amorphous Si65La18Al17 oxynitride with 30% N | ML-r2SCAN meta-GGA (remark: a learned potential made the glass) | formation energy E_f -2.5 eV atom⁻¹